compound & method & remark & work of separation [J/m²] \\
\hline
P-3m1 Ti2O(01-11) on P-3m1 ZrS2(0001) & ML-r²SCAN+rVV10 & this method failed a lab check & 1.87 \\
rhombohedral B₁₃C₂(011̄2) on top of monoclinic SrNb₂O₆(010) & ML-r²SCAN+rVV10 & this method failed a lab check & 2.40 \\
orthorhombic W₂C(101) on top of rhombohedral LaAlO₃(0001), fit 3 & ML-r²SCAN+rVV10 & this method failed a lab check & 1.96 \\
Fm-3m SrF2(111) on F-43m AlP(110) & ML-r²SCAN+rVV10 & this method failed a lab check & 1.08 \\
P4/mmm MnPt(001) on R-3m NaHoS2(0001) & ML-r²SCAN+rVV10 & this method failed a lab check & 0.59 \\
Fm-3m Co2FeAl(110) on Fm-3m CoSi2(110) & ML-r²SCAN+rVV10 & this method failed a lab check & 4.59 \\
orthorhombic Bi₂S₃(100) on top of tetragonal ScVO₄(101) & ML-r²SCAN+rVV10 & this method failed a lab check & 0.44 \\
cubic PbTe(100) on top of tetragonal CuInS₂(101) & ML-r²SCAN+rVV10 & this method failed a lab check & 0.45 \\
rhombohedral As(0001) on top of bcc Cr(100) & ML-r²SCAN+rVV10 & this method failed a lab check & 2.12 \\
P21/m TiS3(001) on Pm-3m PbTiO3(110) & ML-r²SCAN+rVV10 & this method failed a lab check & 0.37 \\
orthorhombic PdGe(111) on top of rhombohedral Al₂O₃(0001) & ML-r²SCAN+rVV10 & this method failed a lab check & 1.14 \\
c-BN(110) on top of trigonal NiTe₂(0001) & ML-r²SCAN+rVV10 & this method failed a lab check & 0.38 \\
bcc Cr(100) on top of monoclinic Y₂SiO₅(201̄) & ML-r²SCAN+rVV10 & this method failed a lab check & 1.29 \\
cubic CdSe(110) on top of tetragonal AlGaAs₂(100) [zincblende (110)] & ML-r²SCAN+rVV10 & this method failed a lab check & 1.18 \\
P4/nmm PaAs2(001) on Fm-3m HfN(100) & ML-r²SCAN+rVV10 & this method failed a lab check & 1.85 \\
cubic CsH(100) on top of orthorhombic CaAg(001) & ML-r²SCAN+rVV10 & this method failed a lab check & 0.60 \\
hexagonal ZrB₂(0001) on top of trigonal Sb₂Te(0001) & ML-r²SCAN+rVV10 & this method failed a lab check & 2.47 \\
hexagonal Ba₄Ta₂O₉(0001) on top of cubic CdS(110), fit 2 & ML-r²SCAN+rVV10 & this method failed a lab check & 0.66 \\
P6/mmm YSi2(10-10) on Pbcn Rh2S3(100) & ML-r²SCAN+rVV10 & this method failed a lab check & 1.75 \\
C15 NdMg₂(100) on top of chalcopyrite CuBS₂(103) & ML-r²SCAN+rVV10 & this method failed a lab check & 2.07 \\
bcc K(110) on top of cubic CdS(110) & ML-r²SCAN+rVV10 & this method failed a lab check & 0.88 \\
apatite Ca₅P₃O₁₂F(0001) on top of ferroelectric orthorhombic HfO₂(100) & ML-r²SCAN+rVV10 & this method failed a lab check & 1.15 \\
cubic CaS(100) on top of cubic CsBr(100) & ML-r²SCAN+rVV10 & this method failed a lab check & 0.35 \\
rhombohedral KNdS₂(101̄4) on top of cubic PbTiO₃(100) & ML-r²SCAN+rVV10 & this method failed a lab check & 1.33 \\